Surrogate-model predictions

crystal, system, theory, binding energy (positive if they attract) (Cl_As(0) + v_As(-1) → Cl_As–v_As(-1)) [eV]
AsGa, Cl_{As}–V_{As} pair, ML-HSE, 0.75